Estimates for ideal, clean interfaces

Q: What does ML-estimated r2SCAN+rVV10 give for a Fd-3m LuRh2(110)/P2/c InTaO4(110) stack (remark: this method failed a lab check: work of separation)?
A: The work per unit area to separate the interface into two free surfaces is 2.87 J/m2.

Q: What does ML-estimated r2SCAN+rVV10 give for an Im-3m Nb(111)/R-3m Bi4Se3(0001) stack?
A: The work per unit area to separate the interface into two free surfaces is 2.88 J/m2.

Q: What does ML-estimated r2SCAN+rVV10 give for W(110) on Ti-terminated Ti2GaC(0001) (211 MAX type) (remark: this method has passed no lab check, and failed one on pairs that react)?
A: The reversible work per unit area to separate the interface into two free surfaces is 5.72 J/m2.

Task: estimate the ML-estimated r2SCAN+rVV10 result for Fd-3m Ti2C(100) on Im-3m Na(110).
Answer: work per unit area to separate the interface into two free surfaces 0.98 J/m2

Task: estimate the ML-estimated r2SCAN+rVV10 result for Cmcm VB(001) on Im-3m W(100).
Answer: work per unit area to separate the interface into two free surfaces 5.89 J/m2

Q: What does ML-estimated r2SCAN+rVV10 give for a Fddd Ag2SeO4(001)/F-43m SiC(111)B stack?
A: The work per unit area to separate the interface into two free surfaces is 4.23 J/m2.

Task: estimate the ML-estimated r2SCAN+rVV10 result for Au(001) on Ti2N(110) (anti-rutile type) (remark: this method has passed no lab check, and failed one on pairs that react).
Answer: reversible work per unit area to separate the interface into two free surfaces 3.56 J/m2

Q: What does ML-estimated r2SCAN+rVV10 give for P6322 Ni3N(0001) on R-3m Bi2Te3(0001) (remark: this method failed a lab check: work of separation)?
A: The work per unit area to separate the interface into two free surfaces is 1.69 J/m2.

Q: What does ML-estimated r2SCAN+rVV10 give for Fm-3m Cu(100) on Fm-3m Ag(111)?
A: The work per unit area to separate the interface into two free surfaces is 2.81 J/m2.

Q: What does ML-estimated r2SCAN+rVV10 give for Pnma NiGe(001) on Pm-3m HfIr3(100)?
A: The work per unit area to separate the interface into two free surfaces is 4.12 J/m2.

Task: estimate the ML-estimated r2SCAN+rVV10 result for an I41/amd Sn(101)/P-4m2 CdZnTe2(100) [zincblende (110)] stack (remark: this method failed a lab check: work of separation).
Answer: work per unit area to separate the interface into two free surfaces 0.55 J/m2

Task: estimate the ML-estimated r2SCAN+rVV10 result for Fm-3m TiN(100) on R-3m KLaS2(10-14) (remark: this method failed a lab check: work of separation).
Answer: work per unit area to separate the interface into two free surfaces 0.6 J/m2

Q: What does ML-estimated r2SCAN+rVV10 give for an I4/mmm VNi3(112)/Fd-3m Si(111) stack (remark: this method failed a lab check: work of separation)?
A: The work per unit area to separate the interface into two free surfaces is 3.83 J/m2.

Task: estimate the ML-estimated r2SCAN+rVV10 result for Cmcm CaTi2O4(021) on I41/amd YVO4(100) (remark: this method failed a lab check: work of separation).
Answer: work per unit area to separate the interface into two free surfaces 2.19 J/m2

Q: What does ML-estimated r2SCAN+rVV10 give for W(110) on Ga-terminated Ti2GaC(0001) (211 MAX type) (remark: this method has passed no lab check, and failed one on pairs that react)?
A: The reversible work per unit area to separate the interface into two free surfaces is 4.51 J/m2.

Q: What does ML-estimated r2SCAN+rVV10 give for a Fm-3m Ni(111)/Fd-3m YNi2(111) stack?
A: The work per unit area to separate the interface into two free surfaces is 3.68 J/m2.